# Predictions of a model fitted to DFT for known or invented materials

Cl6NaNbRb2 (Fm-3m); ML-r2SCAN meta-GGA; hole density-of-states effective mass 7.2 mₑ
HO8P3 (C2/m); ML-r2SCAN shifted to the HSE06 gap; η_max of an ideal 0.5 μm thick solar cell (direct transitions only) 0.0 %